Rough figures, taken from calculations and perturbed at random.

In the approximate HSE06 description of diffusion of interstitial Hf in YOF (No. 166, rhombohedral, q=+4) (remark: r2SCAN's barrier changed by +0.34 eV from the smaller supercell to the larger, so it may not be converged in the cell's size; In r2SCAN the search met a form with two or more host atoms on other elements' sites, 3.1 eV under the path's top; The lowest form's or the saddle's largest moves, in the smaller cell and then in HSE06, add up to over 0.8 Å, so HSE06's value is less sure), the energy barrier for migration within the (0 0 1) plane is 3.5 eV.
This section concerns diffusion of O-site S via O vacancies in SiO2 (No. 154, α-quartz, q=0) (remark: At the highest saddle the closed shell isn't the lowest electronic state), whose activation barrier for 3D migration (upper bound) in approximate r²SCAN is 5.61 eV.
[approximate PBE0] The (+1/0) charge transition level above the VBM for Hf on Al's site next to a vacancy of O in alpha-Al2O3 (R-3c) is about 6.05 eV.
Approximate r²SCAN predicts the activation barrier for 3D migration (upper bound) for diffusion of interstitial Br in SnO (No. 129, tetragonal, q=-1) (remark: The lowest form's or the saddle's largest moves, in the smaller cell and then in HSE06, add up to over 0.8 Å, so HSE06's value is less sure) to be about 1.50 eV.
The entry for the Si0.4375Ge0.53125Sn0.03125/Si0.6875Ge0.21875Sn0.09375 heterojunction grown on Si0.5Ge0.5(001) records the approximate HSE06+SOC valence band offset E_v(Si0.4375Ge0.53125Sn0.03125) − E_v(Si0.6875Ge0.21875Sn0.09375) as -0.11 eV.
For the energy of an interstitial in Si away from the interface, relative to the main interface site of F in an interfacial interstitial site of the Si0.75Ge0.25/Si(001) heterostructure (sheet concentration of 1.69×10¹⁴ atoms/cm²) (remark: the alloy is an ordered stand-in), approximate HSE06 yields about 0.09 eV.
For InAs/Al0.125Ga0.875As0.1875Sb0.8125 on InAs(001), the approximate HSE06+SOC valence band offset E_v(InAs) − E_v(Al0.125Ga0.875As0.1875Sb0.8125) is -0.56 eV.
Note that the approximate HSE06+SOC valence band offset E_v(GaAs) − E_v(In0.375Al0.625As0.125P0.875) for the GaAs/In0.375Al0.625As0.125P0.875 heterojunction grown on GaAs(001) is 0.73 eV.
Method: approximate r2SCAN+rVV10; property: unrelaxed W_sep; structure: monolayer PtS2 on In(001); value: 0.18 J/m^2.
This section concerns the Ge/Si(001) heterojunction with Li incorporated interstitially at the interface (sheet concentration of 0.84×10¹⁴ atoms/cm²), whose segregation energy relative to bulk silicon in approximate r²SCAN is 0.0 eV.
As for the Al–Mg complex (AlTi–MgTi) in anatase TiO2 (remark: the host may rearrange around Al_Ti–Mg_Ti(0)), the binding energy E_b (energy released on pairing) for neutral defects with approximate HSE06 comes out at 1.8 eV.
